Estimated by a model fitted to DFT

Formula & Space group & Case & Theory & Remark & Result \\
\hline
diamond cubic Si & Fd-3m & Re_Si substitutional defect directly beside Au occupying one Si site & surrogate HSE06 & shallow levels aren't counted & +1/0 level, VBM-referenced 0.61 eV \\
InGaZnO4 & P2/m & O_i interstitial beside aluminum substituting for indium, an ordered alloy & estimated HSE06 & shallow levels aren't counted & transition level for +2/+1 relative to the VBM 0.25 eV \\
zinc-blende BAs & - & Cl on As's site next to interstitial Li & estimated HSE06 & shallow levels aren't counted & ε(+2/+1) above the valence band maximum 0.5 eV \\
α-Al2O3 & - & nearest-neighbor pair of F on the O site and As at an Al site & ML-estimated HSE06 & shallow levels aren't counted & ε(+1/-1) − E_V 5.42 eV \\
bulk hexagonal BN & - & F_N-Sc_B pair & ML-predicted HSE06 & shallow levels aren't counted & (-1/-2) level measured from the valence band maximum 5.05 eV \\
w-AlN & - & interstitial Ni immediately neighbouring the Cl-on-N substitution & ML-estimated HSE06 & shallow levels aren't counted & transition level for +3/+2 relative to the VBM 1.16 eV \\
Ge-I & - & nearest-neighbour pair of Cl on the Ge sublattice and interstitial Be & ML-estimated HSE06 & shallow levels aren't counted & position of the +1/0 level above the VBM 0.55 eV \\
CaF2 & Fm-3m & C at a site normally held by Ca as a nearest neighbour of Li substituting for Ca & estimated HSE06 & shallow levels aren't counted & transition level above valence band (-4/-5) 8.6 eV \\
monoclinic Ga2O3 & - & Zn_Ga-O_i pair & surrogate HSE06 & shallow levels aren't counted & +1/0 level, VBM-referenced 0.8 eV \\
anatase TiO2 & I41/amd & Be_Ti-Na_Ti complex & ML-HSE06 & shallow levels aren't counted & (-3/-5) level measured from the valence band maximum 1.98 eV \\
C & Fd-3m & Sc_C-C_i pair & estimated HSE06 & shallow levels aren't counted & location of ε(0/-1) above the valence band edge 2.94 eV \\
c-In2O3 & - & Si at an In site beside substitutional Sc on the In sublattice & ML-estimated HSE06 & shallow levels aren't counted & thermodynamic charge transition level (+2/+1) from the valence band 0.52 eV \\